Machine-learning estimates for materials that may not exist (not calculations):

Task: estimate the ML-r2SCAN0, of the electrons alone, at long wavelengths result for Na$_{14}$Ac$_{13}$F$_{53}$ (sodium actinium fluoride) (P1).
Answer: refractive index (RI) 1.47

Q: What does ML-r2SCANh, of the electrons alone, at long wavelengths give for copper(II) gallate (CuGa$_{2}$O$_{4}$) (P2$_{1}$)?
A: The refractive index (RI) is 2.0.

Q: What does ML-HSE06 give for double perovskite La$_{2}$MnCrO$_{6}$?
A: The refractive index (RI) is 2.3.

Task: estimate the ML-HSE06 result for α-Pb$_{2}$BiVO$_{6}$.
Answer: refractive index (RI) 2.3

Q: What does ML-HSE06 give for Eu$_{4}$YFe$_{3}$O$_{12}$ (europium yttrium iron oxide) (Pnma)?
A: The refractive index (RI) is 2.2.

Q: What does ML-r2SCAN+U and HSE06 give for AcGaF$_{6}$ (actinium gallium fluoride) (R-3m)?
A: The refractive index (RI) is 1.53.

Task: estimate the ML-r2SCAN+U and HSE06 result for Ta2Cu3SiGeO12 (Pn-3).
Answer: refractive index (RI) 2.2

Task: estimate the ML-HSE06 result for ThOS (P4/nmm).
Answer: refractive index (RI) 2.5

Task: estimate the ML-r2SCAN and r2SCAN+rVV10 result for CsHgBiTeSe$_{2}$ (C2).
Answer: refractive index (RI) 2.9

Task: estimate the ML-HSE06 result for thallium(I) dichromate (Tl$_{2}$Cr$_{2}$O$_{7}$) (P-1).
Answer: refractive index (RI) 2.0

Q: What does ML-HSE06 give for MgSbS$_{3}$ (P-1)?
A: The refractive index (RI) is 2.6.

Q: What does ML-r²SCAN give for LiCoS$_{2}$ (lithium cobalt sulfide) (R-3m)?
A: The refractive index (RI) is 3.3.

Task: estimate the ML-HSE06 result for Zr(N$_{2}$O$_{4}$)(OH)$_{2}$ (C2/c).
Answer: refractive index (RI) 1.7

Q: What does ML-r2SCAN, of the electrons alone, at long wavelengths give for ZnB₂GeN₄ (R3c)?
A: The refractive index (RI) is 2.2.

Q: What does ML-r2SCAN and r2SCAN+rVV10 give for CaHgTe$_{2}$ (calcium mercury telluride) (I-42d)?
A: The refractive index (RI) is 2.6.

Q: What does ML-r2SCAN and r2SCAN+rVV10 give for PdSn6F16 (P3m1)?
A: The refractive index (RI) is 1.8.